At the ML-DFT (r2SCAN) level, tetragonal PaNiGe (I4₁md) shows an electrical resistivity at 300 K of 121 μΩ-cm.
According to ML-DFT (r2SCAN), hexagonal LaInPb (P-62m) has an electrical resistivity at 300 K of 82 μΩ-cm.
According to ML-DFT (r2SCAN), TiAg3Te5 (C2/m) has an electrical resistivity at 300 K of 137 μΩ-cm.
At the ML-DFT (r2SCAN) level, orthorhombic BaPdSi₂ (Cmcm) shows an electrical resistivity at 300 K of 36.3 μΩ-cm.
According to ML-DFT (r2SCAN), tetragonal V₃Si₁₀Ni₃Ge₂ (P4/mmm) has an electrical resistivity at 300 K of 35.4 μΩ-cm.
According to ML-DFT (r2SCAN), orthorhombic Ni₂BiTe (Pbcm) has an electrical resistivity at 300 K of 22.5 μΩ-cm.
At the ML-DFT (r2SCAN) level, hexagonal Ti₆Si₂Al (P-6m2) shows an electrical resistivity at 300 K of 45.2 μΩ-cm.
At the ML-PBEsol with spin–orbit coupling level, tetragonal TiCo₄Si₃Pd₂Ru (I-42m) shows an electrical resistivity at 300 K of 44.6 μΩ-cm.